Approximate values: calculated results with some random noise added.

Here the upper-bound estimate of the three-dimensional migration energy barrier for interstitial vanadium diffusion in aluminum oxide (Al₂O₃) (C2/m, θ-phase, q = +3, unpaired electrons: 2) is given by approximate r2SCAN as 1.66 eV.
The approximate r2SCAN functional places the upper-bound estimate of the three-dimensional migration energy barrier for interstitial Pd (Pdᵢ) diffusion in tin monoxide (SnO) (P4/nmm, tetragonal, q = 0) at 2.62 eV.
In the case of In migration by the vacancy mechanism in HfO2 (P21/c, monoclinic, on Hf's site, paired with a vacancy of Hf, charge -5) (remark: The guest and the vacancy have formal charges of one sign, so they may repel, and be kept together only by the definition), the two-dimensional migration barrier ΔEm in the (1 0 0) plane (upper limit) from approximate r2SCAN is 3.20 eV.
For the upper-bound estimate of the three-dimensional migration energy barrier for C migration by the interstitial mechanism in Ga2O3 (C2/m, β-phase, charge 0), the approximate r2SCAN value is 2.74 eV.
What does approximate r2SCAN give for the upper-bound estimate of the three-dimensional migration energy barrier of interstitial Ru (Ruᵢ) diffusion in beryllium oxide (BeO) (P6₃mc, wurtzite, q = +1, unpaired electrons: 1)? about 1.45 eV.
The entry for interstitial Au (Auᵢ) diffusion in gallium(III) oxide (Ga₂O₃) (C2/m, β-phase, q = +1) records the approximate r2SCAN upper-bound estimate of the three-dimensional migration energy barrier as about 2.57 eV.
The approximate r2SCAN data give the upper-bound estimate of the three-dimensional migration energy barrier for interstitial W (Wᵢ) diffusion in InGaAs₂ (P4̄m2, ordered zinc-blende, q = +2, unpaired electrons: 2) (remark: The search reached its limit of time before it had tried every likely hop, so a lower path is likelier than usual; If the spin changes on the way, to 4 unpaired electrons, the barrier in HSE06 could be as low as 0.90 eV) as 1.4 eV.
Note on interstitial Cl (Clᵢ) diffusion in tin dioxide (SnO₂) (P4₂/mnm, rutile, q = +1): upper-bound estimate of the three-dimensional migration energy barrier with approximate r2SCAN is 1.1 eV.
Approximate r2SCAN puts the upper-bound estimate of the three-dimensional migration energy barrier for interstitial Cl (Clᵢ) diffusion in InGaAs₂ (P4̄m2, ordered zinc-blende, q = +1) at about 1.43 eV.
Within approximate r2SCAN, the upper-bound estimate of the three-dimensional migration energy barrier for vanadium migration by the interstitial mechanism in HfO2 (Pca21, polar orthorhombic, charge +5) comes to 2.3 eV.
Note that the approximate r2SCAN upper-bound estimate of the three-dimensional migration energy barrier for interstitial F (Fᵢ) diffusion in ruthenium (Ru) (P6₃/mmc, hcp) is 0.82 eV.
The value we adopt for the approximate r2SCAN upper-bound estimate of the three-dimensional migration energy barrier of Au migration by the vacancy mechanism in TaN (P-6m2, WC-type, on Ta's site, paired with a vacancy of Ta) is about 3.72 eV.
For interstitial C (Cᵢ) diffusion in zinc oxide (ZnO) (P6₃mc, wurtzite, q = +2), the upper-bound estimate of the three-dimensional migration energy barrier expected from approximate r2SCAN is 1.29 eV.
The entry for Ti migration by the vacancy mechanism in HfO2 (Pca21, polar orthorhombic, on Hf's site, paired with a vacancy of Hf, charge -4) records the approximate r2SCAN upper-bound estimate of the three-dimensional migration energy barrier as about 4.41 eV.
The approximate r2SCAN prediction for the upper-bound estimate of the three-dimensional migration energy barrier of the Ti–vacancy pair moving on the Ga sublattice in gallium(III) oxide (Ga₂O₃) (C2/m, β-phase, q = -2) is about 4.12 eV.
